Approximate values from a learned model for known or invented materials (not simulated directly)

LaScO3/CaSnO3 heterojunction on GdScO3(001) by an ML model of a dielectric-dependent hybrid + SOC (remark: this method failed a lab check) → valence band discontinuity ΔEv (positive if higher in LaScO3) 0.86 eV
AgTa0.25Nb0.75O3/LaLu0.75Y0.25O3 heterojunction on KTa0.5Nb0.5O3(001) by an ML model of a dielectric-dependent hybrid + SOC (remark: this method failed a lab check) → valence band discontinuity ΔEv (positive if higher in AgTa0.25Nb0.75O3) 0.28 eV
CaSnO3/PbZrO3 on NdScO3(001) by an ML model of a dielectric-dependent hybrid + SOC (remark: this method failed a lab check) → valence band discontinuity ΔEv (positive if higher in CaSnO3) -1.57 eV
BaSn0.25Ti0.75O3/SrHfO3 on LaScO3(001) by an ML model of a dielectric-dependent hybrid + SOC (remark: this method failed a lab check) → valence band discontinuity ΔEv (positive if higher in BaSn0.25Ti0.75O3) 0.58 eV
KTa0.75Nb0.25O3/SrTiO3 heterojunction on SrTiO3(001) by an ML model of a dielectric-dependent hybrid + SOC (remark: this method failed a lab check) → valence band discontinuity ΔEv (positive if higher in KTa0.75Nb0.25O3) -0.43 eV
BiScO3/KNbO3 heterojunction on Sr0.5Ca0.5TiO3(001) by an ML model of a dielectric-dependent hybrid + SOC (remark: this method failed a lab check) → valence band discontinuity ΔEv (positive if higher in BiScO3) 1.01 eV
SrZr0.75Ti0.25O3/SrZr0.5Hf0.5O3 heterojunction on SrZr0.75Ti0.25O3(001) by an ML model of a dielectric-dependent hybrid + SOC (remark: this method failed a lab check) → valence band discontinuity ΔEv (positive if higher in SrZr0.75Ti0.25O3) 0.23 eV
La0.5Bi0.5InO3/K0.5Ag0.5Nb0.75Sb0.25O3 heterojunction on LaIn0.5Lu0.5O3(001) by an ML model of a dielectric-dependent hybrid + SOC (remark: this method failed a lab check) → valence band discontinuity ΔEv (positive if higher in La0.5Bi0.5InO3) 0.34 eV
K0.5Na0.5TaO3/SrHf0.5Ti0.5O3 heterojunction on Ba0.5Ca0.5TiO3(001) by an ML model of a dielectric-dependent hybrid + SOC (remark: this method failed a lab check) → valence band discontinuity ΔEv (positive if higher in K0.5Na0.5TaO3) -0.05 eV
NaSbO3/KTa0.5Sb0.5O3 heterojunction on Na0.5Ag0.5SbO3(001) by an ML model of a dielectric-dependent hybrid + SOC (remark: this method failed a lab check) → valence band discontinuity ΔEv (positive if higher in NaSbO3) -0.20 eV
β-AlGaO3/β-In0.25Ga1.75O3 heterojunction on β-Al0.5In0.25Ga1.25O3(010) by an ML model of a dielectric-dependent hybrid + SOC (remark: this method failed a lab check) → valence band discontinuity ΔEv (positive if higher in β-AlGaO3) 0.03 eV
β-Al0.75Ga1.25O3/β-Al1.5Ga0.5O3 on β-Al0.5Ga1.5O3(010) by an ML model of a dielectric-dependent hybrid + SOC (remark: this method failed a lab check) → valence band discontinuity ΔEv (positive if higher in β-Al0.75Ga1.25O3) 0.15 eV